Surrogate-model predictions

{"compound": "4H-SiC", "space_group": "P63mc", "system": "scandium–chromium complex (Sc_{Si}–Cr_{i})", "method": "ML-DFT-HSE06", "binding energy (positive if they attract) (Sc_Si(-1) + Cr_i(+1) → Sc_Si–Cr_i(0)) [eV]": 1.1}
{"compound": "HfO2", "space_group": "P21/c", "system": "Ba migration by the interstitial mechanism, monoclinic, charge +2", "method": "ML-estimated DFT-HSE06", "migration barrier [eV]": 2.16}
{"compound": "alpha-Al2O3", "space_group": "R-3c", "system": "N on O's site next to Re on Al's site", "method": "ML-estimated DFT-HSE06", "binding energy (positive if they attract) (N_O(-1) + Re_Al(+1) → N_O–Re_Al(0)) [eV]": 1.33}